Mg8Al2Cu5Pd5 [C2/m]
functional: ML-GGA-PBEsol
shear modulus: 36 GPa

a-SiO2/(B,Pm)Ox/a-HfO2 (B:Pm = 50:50 in the interlayer)
functional: ML-r²SCAN
remark: a learned potential made the glass; this method failed a lab check; the HfO2 is largely crystalline
threshold shift: -0.37 V

ZrCuSi (zirconium copper silicide) [P63/mmc, no. 194]
functional: ML-r²SCAN
plasma energy in r2SCAN: 3.7 eV

Pt, Ti at infinite dilution
functional: ML-r²SCAN
heat of solution from its element: -4.1 eV

Ba-Ag-Zn compound Ba8Ag2Zn [C2/m, no. 12]
functional: ML-r²SCAN
estimated band gap: 0.0 eV

cubic SrTl(100) on a hexagonal C(0001) substrate
functional: ML-r2SCAN+rVV10
remark: this method failed a lab check
work of separation: 0.8 J/m²

Ga2SiO3 [P21, no. 4]
functional: ML-r²SCAN
formation energy: -2.0 eV per atom

CuIn2Se4 (copper indium selenide) [C2/m, no. 12], (201) surface
functional: ML-r²SCAN
adsorption energy of S by r2SCAN: 0.5 eV

HfMg3Ge5O15 [P-1, no. 2]
functional: ML-r2SCAN, quasi-harmonic to first order
mean linear thermal expansion at 300 K by r2SCAN: 6 10⁻⁶/K

LiTaO3(11−20)/V(110) interface
functional: ML-r2SCAN+rVV10
remark: this method failed a lab check
work of separation: 2.8 J/m²

Pr5Si4 [P41212]
functional: ML-r²SCAN
remark: 4f levels left out
estimated band gap: 0.0 eV

Mn2HTeBr [C2, no. 5], temp. 300 K
functional: ML-r2SCAN+rVV10
isotopically pure lattice thermal conductivity: 1.5 W/(m K)